Estimates, from a fitted model

# ML-estimated work function [electron volts]; ML-estimated thermal conductivity k [W/mK]; ML-estimated incompressibility [GPa]; ML-estimated characteristic Debye temperature [kelvins]
Cr₇Te₈, 5.05, 3.45, 50, 210
SnAs₂S₆, 5.13, 2.24, 19, 210
AsTe₂, 5.00, 7.8, 34, 170
Eu₀.₈₅Ce₀.₁₅, 2.60, 1.20, 12, 120
LuB₆, 4.87, 42.4, 170, 590
YSe₆, 4.88, 7.4, 24, 170
KSnCl3, 4.53, 0.63, 17, 170
NiSbS₃, 5.20, 2.02, 41, 250
Cs₀.₉₂Rb₀.₀₈, 1.97, 15.3, 2.1, 42
SmB₀.₀₂Ga₅.₈₅, 4.01, 18.0, 68, 290
YMo₆Se₈, 5.01, 1.49, 77, 260
AlCuSN, 5.10, 7.6, 120, 420
Cu₀.₉₉Zn₀.₀₁, 4.66, 370, 140, 340
Bi1.75Sb0.25Te0.38Se2.62, 5.35, 0.71, 44, 180
TaC₀.₉₆₄₂Si₀.₀₂₉₈, 4.22, 41.7, 340, 580
CrO, 4.33, 15.2, 150, 510